These calculated values have been blurred a little, so none is exact

Q: What does approximate DFT-HSE06 give for Sn on In's site next to interstitial H in InGaZnO4 [P2/m] (an ordered alloy)?
A: The binding energy of the complex (Fermi energy at the valence band edge, positive = bound) is -0.41 eV.

Task: estimate the approximate DFT-HSE06 result for a carbon–sulfur defect pair (C(B)–S(N)) in zinc-blende boron nitride (remark: C_B–S_N(-2) can rearrange into a lower defect; C_B–S_N(-2) has rearranged away from the named sites; C_B–S_N can rearrange into a lower defect).
Answer: binding energy of the complex (C(B)^{-} + S(N)^{+} + 2 e⁻ -> (C(B)-S(N))^{2-}, positive = bound) 1.93 eV

Q: What does approximate DFT-HSE06 give for Cl on C's site next to N on C's site in 4H-SiC [P63mc]?
A: The binding energy of the complex (Cl(C)^{0} + N(C)^{+} -> (Cl(C)-N(C))^{+}, positive = bound) is 0.47 eV.

Q: What does approximate DFT-HSE06 give for a boron–gallium defect pair (B(Mg)–Ga(Mg)) in magnesium oxide (MgO)?
A: The binding energy of the complex (neutral defects, positive = bound) is 0.85 eV.